Machine-learning estimates, not calculations

formula & method & work of separation [J/m²] \\
\hline
cubic AgBr(100) on a cubic InP(100) substrate & ML-predicted r²SCAN+rVV10 & 1.06 \\